Estimates, from a fitted model

# ML-estimated Debye temperature [K]
Ni6Mo6Ga = 417
Hf0.08Ta0.92 = 251
Mg3As1.97Te0.03 = 318
BaCs2SiTe4 = 113
Ba2Al4Ni5 = 283
YAl5Rh = 508
Mn0.41Co0.59Bi2S4 = 203
In0.93Br0.07 = 132
Ir0.91Se1.9S0.1 = 249
Ba2SrWS6 = 210
Si2As = 397
Ta2Mo2N3 = 519
Ge2NiGd (No. 38) = 313
ZnIn2Se0.69Te3.31 = 183
Mn2Cd2BeTe5 = 176
MoPdTa2 = 275
Ir0.78Pt0.22C2 = 371
YInSi = 317
Sr2Ni3Bi2O2 = 211
ErP2Ir2 = 275
HfZrTiNb0.7VGa0.3 = 227
K3Mg2O4 = 427
Cd2Pb (No. 225) = 124
BaCrFeN2 = 380
Ir0.864S0.036Sb0.84Se = 297
Dy2Pd3Si5 = 369
SrCrSb2Ru (No. 139) = 210
Rb4GeS4 (No. 218) = 171
CrNb = 399
HfSiTa = 348
Cu3PbS = 203
Cd2TiS4 = 258